| Formula | Symmetry | Functional | 589 nm absorption coefficient due to k-conserving transitions [per μm] |
|---|---|---|---|
| CsAsOF$_4$ | P2$_1$/c | ML-r2SCAN shifted to the HSE06 gap | 0 |
| K$_2$RbSc$_3$Zn$_3$Te$_9$ | Cmcm | ML-r2SCAN+rVV10 shifted to the HSE06 gap | 4 |